Values estimated by a neural network for known or invented materials (not calculations):

## amorphous Mg2Ta2O7 on Ga2AsP
ML-r2SCAN with hybrid band edges results
remark: a learned potential made the glass; this method failed a lab check
electron barrier height: 1.3 eV

## a-Ho₀.₈Nb₀.₂O₁.₇–GaN interface
ML-r2SCAN with hybrid band edges results
remark: a learned potential made the glass; this method failed a lab check; 4f levels left out
electron barrier height: 1.3 eV

## a-Ti₀.₈La₀.₂O₁.₉–InGaP₂ interface
ML-r2SCAN with hybrid band edges results
remark: a learned potential made the glass; this method failed a lab check
electron barrier height: 0.8 eV

## a-Lu₀.₇Zr₀.₃O₁.₆₅–GaN interface
ML-r2SCAN with hybrid band edges results
remark: a learned potential made the glass; this method failed a lab check
electron barrier height: 1.5 eV